Estimates, from a fitted model

Columns: ML-estimated static dielectric constant ε(0); ML-estimated formation enthalpy [eV per atom]
Ag<sub>2</sub>H<sub>5</sub>C<sub>6</sub>SBrSn<sub>5</sub> | 10.4 0.15
Ce3 Rh1 S9 W1 (P6<sub>3</sub>) | 18.7 -1.62
In<sub>0.8</sub>Sc<sub>1.2</sub>O<sub>3</sub> (indium scandium oxide) | 13.3 -3.12
Ag4W3O11 | 14.0 -1.51
NaH6RuO7 | 6.3 -1.03
TiMnBr<sub>6</sub> (titanium manganese bromide) | 8.7 -1.26
Ag1 As1 O4 Sr1 | 10.7 -1.91
GdTiNbO<sub>6</sub> (gadolinium titanium niobate) | 31.4 -3.34
Sr<sub>2</sub>Fe<sub>0.47</sub>Ta<sub>0.53</sub>O<sub>4</sub> (strontium iron tantalum oxide) | 22.7 -3.04
Ru0.04Xe0.96 | 2.72 -0.46
Ga1 H1 Mn1 O3 | 12.0 -1.91
BiNbCu0.0069Tl0.0001V0.006O4.022 | 51 -2.21
La<sub>0.6</sub>Y<sub>1.4</sub>O<sub>3</sub> (lanthanum yttrium oxide) | 16.0 -3.88
O7 P1 Sc3 | 11.3 -3.54
Sr2MgGe1.6Si0.4O7 | 8.6 -2.87
KEuSe<sub>2</sub> (potassium europium selenide) | 10.0 -1.81
Fm-3m Ca<sub>0.08</sub>Ba<sub>1.92</sub>NbInLa<sub>0.036</sub>O<sub>6.05</sub> | 31.3 -2.95
Ge1 Li1 N1 O4 | 7.0 -1.29
Pbam Rb3Ta5O14 | 33.7 -2.95
Co<sub>0.79</sub>Cu<sub>0.21</sub>O (cobalt copper oxide) | 12.9 -1.17
Sr<sub>2</sub>HoNbO<sub>6</sub> (strontium holmium niobium oxide) | 28.3 -3.42
TaO1.96N0.04H | 10.4 -2.04
Cu<sub>0.15</sub>Ag<sub>0.85</sub>I (copper silver iodide) | 6.8 -0.33
Ba<sub>2</sub>Ho<sub>0.4</sub>Gd<sub>0.6</sub>NbCe<sub>0.018</sub>O<sub>6.04</sub> | 40.8 -3.41